Estimates from a network trained on simulations for real and hypothetical materials:

With ML-r2SCAN+rVV10 with HSE06 band edges, we obtain for 1L GeS contacted by 1T-TaSe₂ (remark: this method failed a lab check) an electron Schottky barrier of 1.81 eV.

With ML-r2SCAN+rVV10 with HSE06 band edges, we obtain for 1L PdSe₂ contacted by ZrSiSe (remark: this method failed a lab check) an electron Schottky barrier of 1.24 eV.

Calculations on monolayer MoS2 on Cd(10-10) with ML-r2SCAN+rVV10 with HSE06 band edges (remark: this method failed a lab check) yield an electron Schottky barrier of 0.35 eV.

With ML-r2SCAN+rVV10 with HSE06 band edges, we obtain for 1L PtSe₂ contacted by Ag(111) (remark: this method failed a lab check) an electron Schottky barrier of 0.73 eV.

Calculations on 1L GaTe contacted by TaC(100) with ML-r2SCAN+rVV10 with HSE06 band edges (remark: this method failed a lab check) yield an electron Schottky barrier of 0.29 eV.

With ML-r2SCAN+rVV10 with HSE06 band edges, we obtain for monolayer GeS on HfTe2 (remark: this method failed a lab check) an electron Schottky barrier of 1.72 eV.

With ML-r2SCAN+rVV10 with HSE06 band edges, we obtain for monolayer ZrNCl on Fe(110) (remark: this method failed a lab check) an electron Schottky barrier of 0.07 eV.

Calculations on 1L ZrSe₂ contacted by Cu₃Au(111) with ML-r2SCAN+rVV10 with HSE06 band edges (remark: this method failed a lab check) yield an electron Schottky barrier of 0.23 eV.

With ML-r2SCAN+rVV10 with HSE06 band edges, we obtain for 1L GaTe contacted by TiSe₂ (remark: this method failed a lab check) an electron Schottky barrier of 1.67 eV.

With ML-r2SCAN+rVV10 with HSE06 band edges, we obtain for 1L h-BN contacted by NiSi₂(111) (remark: this method failed a lab check) an electron Schottky barrier of 3.20 eV.

With ML-r2SCAN+rVV10 with HSE06 band edges, we obtain for 1L WSe₂ contacted by Cu(100) (remark: this method failed a lab check) an electron Schottky barrier of 0.71 eV.

With ML-r2SCAN+rVV10 with HSE06 band edges, we obtain for 1L PtS₂ contacted by Pd(111) (remark: this method failed a lab check) an electron Schottky barrier of 1.26 eV.

Calculations on 1L GaTe contacted by Rh(110) with ML-r2SCAN+rVV10 with HSE06 band edges (remark: this method failed a lab check) yield an electron Schottky barrier of 0.86 eV.

Calculations on 1L antimonene contacted by NbC(100) with ML-r2SCAN+rVV10 with HSE06 band edges (remark: this method failed a lab check) yield an electron Schottky barrier of 0.43 eV.

With ML-r2SCAN+rVV10 with HSE06 band edges, we obtain for monolayer PtTe2 on Td-MoTe2 (remark: this method failed a lab check) an electron Schottky barrier of 0.85 eV.

Calculations on 1L MoTe₂ contacted by Rh(100) with ML-r2SCAN+rVV10 with HSE06 band edges (remark: this method failed a lab check) yield an electron Schottky barrier of 0.79 eV.

Calculations on 1L WSi₂N₄ contacted by Au(110) with ML-r2SCAN+rVV10 with HSE06 band edges (remark: this method failed a lab check) yield an electron Schottky barrier of 1.26 eV.

With ML-r2SCAN+rVV10 with HSE06 band edges, we obtain for monolayer MoTe2 on NbN(100) (remark: this method failed a lab check) an electron Schottky barrier of 0.32 eV.

Calculations on 1L MoSi₂N₄ contacted by RhTe₂ with ML-r2SCAN+rVV10 with HSE06 band edges (remark: this method failed a lab check) yield an electron Schottky barrier of 1.43 eV.

With ML-r2SCAN+rVV10 with HSE06 band edges, we obtain for 1L MoSSe (S side down) contacted by Au(100) (remark: this method failed a lab check) an electron Schottky barrier of 0.51 eV.

Calculations on monolayer MoSSe (Se side down) on Au(111) with ML-r2SCAN+rVV10 with HSE06 band edges (remark: this method failed a lab check) yield an electron Schottky barrier of 0.92 eV.

Calculations on monolayer MoSSe (S side down) on NiTe2 with ML-r2SCAN+rVV10 with HSE06 band edges (remark: this method failed a lab check) yield an electron Schottky barrier of 0.40 eV.

With ML-r2SCAN+rVV10 with HSE06 band edges, we obtain for 1L ZrS₂ contacted by Cu(100) (remark: this method failed a lab check) an electron Schottky barrier of 0.37 eV.

With ML-r2SCAN+rVV10 with HSE06 band edges, we obtain for 1L WSSe (S side down) contacted by Au(110) (remark: this method failed a lab check) an electron Schottky barrier of 0.48 eV.